# A fitted model's guesses for possibly hypothetical materials (not calculations)

At the ML-r²SCAN level, orthorhombic Ge2PdRuZn2 (space group Ibam, no. 72) shows a plasma frequency of 3.7 eV.

According to ML-r²SCAN, tetragonal Al8La3Rh2Ru9 (space group P4/mmm, no. 123) has a plasma frequency of 3.6 eV.

According to ML-r²SCAN, tetragonal Ag4SbSn (space group P4mm, no. 99) has a plasma frequency of 6.0 eV.

According to ML-r²SCAN, orthorhombic Au4Ba3Ca (space group Pmm2, no. 25) has a plasma frequency of 3.6 eV.